Surrogate-model predictions

crystal	case	method	migration barrier [eV]
rutile tin dioxide	Wᵢ migration, +1 charge state	ML-estimated DFT (r2SCAN)	1.11
wurtzite zinc oxide	O-vacancy-assisted migration of O-site Ga, +1 charge state	ML-estimated hybrid DFT (HSE06)	2.17